Neural-network predictions (not first-principles results)

ML-r²SCAN predicts that Sr₃Pt₂In₃ in C2/m has an intraband plasma frequency of 3.8 eV.
ML-r²SCAN gives CsZrSc₆Te₃Se₄ in P4/mmm a bulk resistivity at room temperature of 76 μΩ·cm.
ML-r2SCAN+rVV10 gives Na₆BrCl₅ in R3̄ (remark: without LO-TO splitting) a top zone-centre optical mode of 230 cm^-1.
ML-r2SCAN+rVV10 predicts that the (110) surface of LiZnSn in F-43m has a work function Φ of 4.2 eV.
ML-r2SCAN with hybrid band edges predicts that a 4H-SiC channel with an a-HgZrO₃ dielectric (remark: a learned potential made the glass; this method failed a lab check) has a conduction band discontinuity (insulator minus the semiconductor) of -0.9 eV.
ML-r²SCAN predicts that LiCd2GaSe4 in I-4 has a high-frequency dielectric constant of 5.9.
ML-r²SCAN predicts that a dilute S dopant in Cu (copper) in Fm3̄m has a ΔH_sol (elemental solute reference) of 0.7 eV.
ML-HSEsol gives Rb2NaInCl6 in Fm-3m an estimated bandgap of 4.7 eV.